Surrogate-model predictions for possibly hypothetical materials (not simulated directly)

SrCd7O8 [P3m1] by ML-GW (G0W0@r²SCAN) => predicted band gap 1.36 eV
Na7NbMg2HgTeO12 [C2] by ML-HSE06 => predicted band gap 3.48 eV
Ir15Cu4Ga [P4/mmm] by ML-r²SCAN => bulk modulus 301 GPa
Sr4Be2Zn3Cu3Sb4N4 [P1] by ML-r²SCAN => predicted band gap 0.00 eV
Ba7BeSb8O28 [I-4] by ML-HSE06 => electronic permittivity 3.26
Cs10SbAsS8Cl4 [Imm2] by ML-r²SCAN => electronic permittivity by r2SCAN 2.95
Zn2Be4SeS5 [Cm] by ML-r²SCAN+rVV10 => predicted band gap 3.44 eV
amorphous Sr0.9La0.1O1.05 on GaN by ML-r²SCAN with hybrid band edges (remark: a learned potential made the glass; this method failed a lab check) => electron barrier 1.04 eV
VCoCu2Si4 [I4/mmm] by ML-GGA-PBEsol => formation energy -0.30 eV per atom
interface of In0.0625Al0.4375Ga0.5As0.6875Sb0.3125 with In0.375Al0.5Ga0.125As, (001) orientation, at the in-plane lattice constant of AlAs by ML-HSE06 with spin–orbit coupling (remark: this method failed a lab check) => electron barrier from the first layer into the second -0.22 eV
amorphous Si83Y17 oxide by ML-HSE06 (remark: a learned potential made the glass) => predicted gap with tail states 6.00 eV
Zr7Ta8SnC16 [P-1] by ML-r²SCAN => formation energy -0.73 eV per atom